BL AcBr3 by ML-r2SCAN+rVV10 (remark: this method failed a lab check) => work of separation W_sep 0.258 J/m2
PbTi0.75Hf0.25O3/K0.5Ag0.5Nb0.75Sb0.25O3 heterojunction, strained to BaHf0.25Ti0.75O3 (001) by an ML model of a dielectric-dependent hybrid + SOC (remark: this method failed a lab check) => conduction band offset of K0.5Ag0.5Nb0.75Sb0.25O3 with respect to PbHf0.25Ti0.75O3 -0.34 eV
amorphous Co0.76W0.16P0.08 by ML-r2SCAN (remark: a learned potential made the glass) => formation energy relative to the pure elements 0.11 eV/atom
MgZn2InO4 (magnesium zinc indium oxide) (P42/mmc) by ML-PBEsol+U (remark: without LO-TO splitting) => top zone-centre optical mode 574 cm-1
CaMg7Zn4Se8S4 (Cmc21) by ML-r2SCAN => ε_elec from r2SCAN 4.69
Hf21Ni6Sn16B (hafnium nickel tin boride) (Pm), (210) surface by ML-r2SCAN+rVV10 => electron work function 4.23 eV
chalcopyrite magnesium germanium diarsenide, Va_As by ML-HSE06 (remark: further charges may be stable) => E(0/1-) - E_VBM 0.64 eV
LiNO3 (lithium nitrate) (R-3c), (10-14) surface, from the bulk band edges by ML-HSE06 => valence band maximum below the vacuum level 8.66 eV